Machine-learning estimates, not calculations

{"formula": "R-3m As(0001) on a C2/m TaTe2(20-1) substrate", "xc": "ML-predicted r²SCAN+rVV10", "ideal work of separation (W_sep) [J m⁻²]": 0.36}
{"formula": "P-6m2 MoC(11-20) on a Pm-3m FeNi3(110) substrate", "xc": "ML-predicted r²SCAN+rVV10", "ideal work of separation (W_sep) [J m⁻²]": 4.13}
{"formula": "P6/mmm ZrB2(11-20) on a Pnnm Pd2B(101) substrate", "xc": "ML-predicted r²SCAN+rVV10", "ideal work of separation (W_sep) [J m⁻²]": 3.47}
{"formula": "Fm-3m NbN(100) on an Im-3m Na(100) substrate", "xc": "ML-predicted r²SCAN+rVV10", "ideal work of separation (W_sep) [J m⁻²]": 0.61}
{"formula": "P63/mmc Tl(10-10) on a P4/nmm HfSiS(001) substrate", "xc": "ML-predicted r²SCAN+rVV10", "ideal work of separation (W_sep) [J m⁻²]": 0.53}
{"formula": "P-4m2 InGaAs2(112) [zincblende (110)] on a P63/mmc WSe2(0001) substrate", "xc": "ML-predicted r²SCAN+rVV10", "ideal work of separation (W_sep) [J m⁻²]": 0.28}
{"formula": "Pm-3m HfRu(110) on a Fm-3m Ir(110) substrate", "xc": "ML-predicted r²SCAN+rVV10", "ideal work of separation (W_sep) [J m⁻²]": 5.68}
{"formula": "P4/mmm PdHg(110) on a R-3m KLuS2(10-11) substrate", "xc": "ML-predicted r²SCAN+rVV10", "remark": "this method failed a lab check: work of separation", "ideal work of separation (W_sep) [J m⁻²]": 0.48}
{"formula": "I41md NbP(103) on a P-3m1 HfTe2(0001) substrate", "xc": "ML-predicted r²SCAN+rVV10", "ideal work of separation (W_sep) [J m⁻²]": 0.44}
{"formula": "Fd-3m ZrMo2(100) on Fm-3m ThN(111)", "xc": "ML-predicted r²SCAN+rVV10", "ideal work of separation (W_sep) [J m⁻²]": 3.24}
{"formula": "Cu(001) on a HfSi2(101) substrate", "xc": "ML-predicted r²SCAN+rVV10", "remark": "this method has passed no lab check, and failed one on pairs that react", "separation work [J m⁻²]": 2.96}
{"formula": "P63/mmc Co(10-10) on a F-43m TiNiSn(110) substrate", "xc": "ML-predicted r²SCAN+rVV10", "remark": "this method failed a lab check: work of separation", "ideal work of separation (W_sep) [J m⁻²]": 3.71}
{"formula": "Fm-3m Rh(110) on P-3m1 Sc2C(0001)", "xc": "ML-predicted r²SCAN+rVV10", "ideal work of separation (W_sep) [J m⁻²]": 4.29}
{"formula": "Imma MgB7(010) on I4/mmm Ba2SnO4(001)", "xc": "ML-predicted r²SCAN+rVV10", "ideal work of separation (W_sep) [J m⁻²]": 1.48}
{"formula": "Pm-3m TiRu(100) on a P63/mmc Zr(10-11) substrate", "xc": "ML-predicted r²SCAN+rVV10", "ideal work of separation (W_sep) [J m⁻²]": 5.49}
{"formula": "P63/mmc Dy(10-11) on a P6/mmm MgB2(10-10) substrate", "xc": "ML-predicted r²SCAN+rVV10", "ideal work of separation (W_sep) [J m⁻²]": 4.34}
{"formula": "Pm-3m SmRh(111) on a P4/mmm TiAlN2(110) [rock salt (100)] substrate", "xc": "ML-predicted r²SCAN+rVV10", "ideal work of separation (W_sep) [J m⁻²]": 2.23}
{"formula": "R32 Ni3S2(01-12) on an Im-3m Mo(100) substrate", "xc": "ML-predicted r²SCAN+rVV10", "ideal work of separation (W_sep) [J m⁻²]": 4.41}
{"formula": "I41/amd YPO4(100) on a P63/mmc MoSe2(0001) substrate", "xc": "ML-predicted r²SCAN+rVV10", "ideal work of separation (W_sep) [J m⁻²]": 0.4}
{"formula": "Fm-3m YN(100) on a Pbcn Rh2O3(010) substrate", "xc": "ML-predicted r²SCAN+rVV10", "ideal work of separation (W_sep) [J m⁻²]": 1.58}
{"formula": "I4/mmm HfH2(101) on I4/mmm In(001)", "xc": "ML-predicted r²SCAN+rVV10", "ideal work of separation (W_sep) [J m⁻²]": 1.49}
{"formula": "Pm-3m YAg(100) on a F-43m ScPtSb(110) substrate", "xc": "ML-predicted r²SCAN+rVV10", "remark": "this method failed a lab check: work of separation", "ideal work of separation (W_sep) [J m⁻²]": 2.5}
{"formula": "R-3m As(0001) on an I4/mmm Ca4P2O(001) substrate", "xc": "ML-predicted r²SCAN+rVV10", "remark": "this method failed a lab check: work of separation", "ideal work of separation (W_sep) [J m⁻²]": 0.53}
{"formula": "Fm-3m Au(100) on a P6/mmm YCo5(10-10) substrate", "xc": "ML-predicted r²SCAN+rVV10", "ideal work of separation (W_sep) [J m⁻²]": 3.09}